Approximate values: calculated results with some random noise added.

Next is the fluorine interstitial at the interface between Al0.5Ga0.5As and the GaAs(001) substrate (2D concentration of 1.56×10¹⁴ atoms per cm²), where approximate DFT-HSE06 puts the partition energy (inside Al0.5Ga0.5As less inside GaAs) at -0.8 eV.
Density functional theory with approximate DFT-HSE06 puts the partition energy (inside Al0.5Ga0.5As less inside GaAs) for interfacial As-site S in the Al0.5Ga0.5As/GaAs(001) heterostructure (2D concentration of 1.56×10¹⁴ atoms per cm²) at about -0.3 eV.
For the partition energy (inside In0.5Al0.5P less inside In0.5Ga0.5P) for Cd in place of Al, Ga or In at the interface of In0.5Al0.5P on In0.5Ga0.5P(001) (1.55×10¹⁴ per cm²), the approximate DFT-r2SCAN value is 0.2 eV.
Checked the approximate DFT-HSE06 partition energy (inside Ge less inside Si) for C_Ge or C_Si at the Ge/Si(110) interface (2D concentration of 1.59×10¹⁴ atoms per cm²) and got about 0.1 eV.
For the partition energy (inside Si less inside Si0.75Ge0.25) of the Na interstitial at the interface between the Si layer and the underlying Si0.75Ge0.25(001) (2D concentration of 1.66×10¹⁴ atoms per cm²) (remark: the alloy is an ordered stand-in), approximate DFT-HSE06 yields 0.2 eV.
Our approximate DFT-HSE06 estimate of the partition energy (inside GaP less inside Si) for Li as an interstitial at the interface of GaP on Si(001) (1.69×10¹⁴ per cm²) is about 0.5 eV.
The partition energy (inside Ge less inside Si0.25Ge0.75) that approximate DFT-HSE06 assigns to Ga in place of Ge or Si at the interface of Ge on Si0.25Ge0.75(001) (1.59×10¹⁴ per cm²) (remark: the alloy is an ordered stand-in) is -0.1 eV.
Method: approximate DFT-r2SCAN; property: partition energy (inside In0.5Al0.5As less inside In0.5Ga0.5As); structure: Ge substituting for Al, Ga or In at the In0.5Al0.5As/In0.5Ga0.5As(001) interface (2D concentration of 1.44×10¹⁴ atoms per cm²); value: 0.1 eV.
Approximate DFT-r2SCAN partition energy (inside Ge less inside Si) for interstitial Na at the Ge/Si(110) interface (2D concentration of 1.59×10¹⁴ atoms per cm²): -0.35 eV.
Evaluating the partition energy (inside AlN less inside GaN) for Fe substituting for Al or Ga at the AlN/GaN(0001) interface (2D concentration of 2.85×10¹⁴ atoms per cm²) with approximate DFT-HSE06 gives -0.1 eV.
